{"compound": "cubic Co-Mg compound CoMg₇", "space_group": "Fm3̄m", "system": "Mg vacancy (V_Mg) diffusion, path: the easiest", "method": "ML-r²SCAN on a learned potential's paths", "activation energy for migration [eV]": 0.34}
{"compound": "NbOI2Cl", "space_group": "C2", "system": "I migration by the interstitial mechanism, charge: 2, path: the easiest", "method": "ML-HSE06 on a learned potential's paths", "activation energy for migration [eV]": 0.45}
{"compound": "trigonal Mg₃PO₄", "space_group": "P3̄m1", "system": "Mg vacancy (V_Mg) diffusion, ion charge: 1, path: the easiest", "method": "ML-r²SCAN on a learned potential's paths", "activation energy for migration [eV]": 1.21}
{"compound": "cubic Ti-Mn-Os-Al compound TiMnOsAl", "space_group": "F4̄3m", "system": "Mn vacancy (V_Mn) diffusion, path: the easiest", "method": "ML-r²SCAN on a learned potential's paths", "activation energy for migration [eV]": 1.33}
{"compound": "orthorhombic YAl₂ (yttrium dialuminide)", "space_group": "Pnma", "system": "Y vacancy (V_Y) diffusion, path: the easiest", "method": "ML-HSE06 on a learned potential's paths", "activation energy for migration [eV]": 1.55}
{"compound": "tetragonal SrSmAlO₄ (strontium samarium aluminum oxide)", "space_group": "I4mm", "system": "interstitial Al diffusion, ion charge: 2, path: the easiest", "method": "ML-r²SCAN on a learned potential's paths", "activation energy for migration [eV]": 1.08}
{"compound": "cubic ordered LaIn₀.₁₂₅Al₀.₈₇₅O₃", "space_group": "Pm3̄m", "system": "In vacancy (V_In) diffusion, ion charge: 2, path: the easiest", "method": "ML-HSE06 on a learned potential's paths", "activation energy for migration [eV]": 4.03}
{"compound": "cubic Sr-Sn compound Sr₂Sn", "space_group": "Fm3̄m", "system": "interstitial Sn diffusion, path: the easiest", "method": "ML-r²SCAN on a learned potential's paths", "activation energy for migration [eV]": 0.87}
{"compound": "monoclinic Sc₂MoO₆ (scandium molybdenum oxide)", "space_group": "P2₁/c", "system": "interstitial Sc diffusion, ion charge: 3, path: the easiest", "method": "ML-HSE06 on a learned potential's paths", "activation energy for migration [eV]": 1.30}
{"compound": "cubic CaV₆₃N₆₄ (calcium vanadium nitride)", "space_group": "Fm3̄m", "system": "vanadium vacancy (Vac_V) diffusion, path: the easiest", "method": "ML-r²SCAN on a learned potential's paths", "activation energy for migration [eV]": 2.91}
{"compound": "tetragonal Zr-Pt-Zn compound Zr₄PtZn", "space_group": "I422", "system": "interstitial Pt diffusion, path: the easiest", "method": "ML-r²SCAN on a learned potential's paths", "activation energy for migration [eV]": 0.89}
{"compound": "rhombohedral CoCO₃ (cobaltous carbonate)", "space_group": "R3c", "system": "O vacancy (V_O) diffusion, ion charge: -2, path: the easiest", "method": "ML-r²SCAN on a learned potential's paths", "activation energy for migration [eV]": 1.03}
{"compound": "rhombohedral Ca₈Pb₂SO₁₁", "space_group": "R3̄c", "system": "Ca vacancy (V_Ca) diffusion, ion charge: 2, path: the easiest", "method": "ML-r²SCAN on a learned potential's paths", "activation energy for migration [eV]": 1.10}
{"compound": "tetragonal HfAl₃ (hafnium trialuminide)", "space_group": "I4/mmm", "system": "Al vacancy (V_Al) diffusion, path: the easiest", "method": "ML-r²SCAN on a learned potential's paths", "activation energy for migration [eV]": 0.90}
{"compound": "triclinic Ac₄Zr₃O₁₂ (actinium zirconium oxide)", "space_group": "P1̄", "system": "Ac vacancy (V_Ac) diffusion, ion charge: 3, path: the easiest", "method": "ML-HSE06 on a learned potential's paths", "activation energy for migration [eV]": 2.22}
{"compound": "alpha-zinc borate phosphate", "system": "Zn vacancy (V_Zn) diffusion, ion charge: 2, path: the easiest", "method": "ML-r²SCAN on a learned potential's paths", "activation energy for migration [eV]": 0.69}
{"compound": "MgBe2O3", "space_group": "Imm2", "system": "O migration by the vacancy mechanism, charge: -2, path: the easiest", "method": "ML-r²SCAN on a learned potential's paths", "activation energy for migration [eV]": 1.34}
{"compound": "orthorhombic FrGaSiO₄", "space_group": "Pna2₁", "system": "interstitial Ga diffusion, ion charge: 2, path: the easiest", "method": "ML-HSE06 on a learned potential's paths", "activation energy for migration [eV]": 0.70}
{"compound": "monoclinic Sr₂TiO₄ (distrontium titanate)", "space_group": "P2₁", "system": "O vacancy (V_O) diffusion, ion charge: -2, path: the easiest", "method": "ML-r²SCAN on a learned potential's paths", "activation energy for migration [eV]": 0.42}
{"compound": "monoclinic ScBiPb₄S₇O₃", "space_group": "P2₁", "system": "interstitial O diffusion, path: the easiest", "method": "ML-HSE06 on a learned potential's paths", "activation energy for migration [eV]": 0.77}
{"compound": "Li3Mg2US6", "space_group": "C2/m", "system": "Mg migration by the interstitial mechanism, charge: 1, path: the easiest", "method": "ML-r²SCAN on a learned potential's paths", "activation energy for migration [eV]": 0.66}
{"compound": "tetragonal AgInSe₂ (AISe)", "space_group": "I4̄2d", "system": "interstitial Ag diffusion, ion charge: 1, path: the easiest", "method": "ML-HSE06 on a learned potential's paths", "activation energy for migration [eV]": 0.07}
{"compound": "orthorhombic Ba₂La₄Ho₂O₁₁ (barium lanthanum holmium oxide)", "space_group": "Cmm2", "system": "O vacancy (V_O) diffusion, ion charge: -2, path: the easiest", "method": "ML-r²SCAN on a learned potential's paths", "activation energy for migration [eV]": 0.60}
{"compound": "AcTeBr", "space_group": "Pnma", "system": "Br migration by the interstitial mechanism, charge: -1, path: the easiest", "method": "ML-HSE06 on a learned potential's paths", "activation energy for migration [eV]": 0.33}